Estimates, from a fitted model

Columns: ML-estimated volume per atom [Å^3]; ML-estimated compression modulus [gigapascals]; ML-estimated thermal conductivity [W m⁻¹ K⁻¹]; ML-estimated Debye temperature [K]
PbMo₀.₄W₀.₆O₄ = 14.91 65 1.40 230
As₆Eu₅Si₂ = 26.4 50.0 1.74 231
Ni(HS)2 = 13.14 29.8 5.01 311
TlHg3P2Cl3 (Pbcm) = 25.3 30.5 0.65 137
gadolinium orthosilicate = 13.29 116 2.73 408
Os₀.₈Ta₀.₂O₄ = 15.80 21.0 2.57 200
NaCu3Fe4O12 (Im-3) = 9.53 192 6.3 584
ORu = 10.70 251 36.8 446
H₂O₂Pd = 9.07 60 7.3 334
InMn₂Pr = 21.3 62 3.43 248
AlHg₅O₆ (C2/c, monoclinic) = 15.24 75 1.76 185
NbSe₀.₅S₁.₅ = 20.0 50 7.1 260
Rb2Li2TiS4 (P42/mcm) = 25.4 21.8 1.29 235
C₇H₅Cl₅OPt = 15.47 9.8 1.99 175
EuSn6N9 = 13.32 168 13.2 455
O₈P₂W = 13.05 46.3 4.74 404